Estimates from a network trained on simulations for real and hypothetical materials:

When the (310) surface of Pb3Ru4O12 [Im-3m] is calculated with ML-r2SCAN meta-GGA, the surface energy is 1.0 J/m2.
When the (-412) facet of triclinic SrLaNb2O3N3 [P1, #1] is calculated with ML-r2SCAN meta-GGA, the surface energy is 1.4 J/m2.
When rock salt-structured MgO (110) with a Sc (0001) overlayer is calculated with ML-r2SCAN+rVV10 (remark: this method failed a lab check), the work of separation is 2.5 J/m².
We ran ML-r2SCAN meta-GGA on chalcopyrite zinc silicon nitride (temperature: 300) and found that its mean lattice thermal conductivity with one isotope of each element at 300 K by the Boltzmann equation in r2SCAN is 56 W/(m K).
We ran ML-r2SCAN with HSE06 band edges on potassium on the sulfur site (K_S) in monoclinic KAgZrS3 [P21/m, #11] (remark: further charges may be stable) and found that its transition level above valence band (+1/0) is 1.3 eV.
We ran ML-r2SCAN+rVV10 on amorphous Hf51Al25Zr24 oxynitride with 28% N (remark: a learned potential made the glass) and found that its formation energy is -3.0 eV/atom.
We ran ML-r2SCAN meta-GGA on an isolated Ru solute atom in tetragonal germanium [I41/amd, #141] and found that its heat of solution from its element is 0.4 eV.
We ran ML-HSE06 with spin–orbit coupling on the junction between Al0.0625Ga0.9375As0.4375Sb0.5625 and In0.9375Ga0.0625As0.3125P0.6875 on In0.125Al0.875Sb(001) (remark: this method failed a lab check) and found that its hole barrier from the first layer into the second is 0.5 eV.